Calculated results with some random noise added

| formula | symmetry | case | functional | E_bind for Mg_{Hf}[2−] + v_{O}[+] ⇌ (Mg_{Hf}–v_{O})[−] (energy released on pairing) [eV] |
|---|---|---|---|---|
| o-HfO2 | Pca2_1 | Mg dopant on a Hf site next to an O vacancy defect | approximate DFT-HSE06 | 0.91 |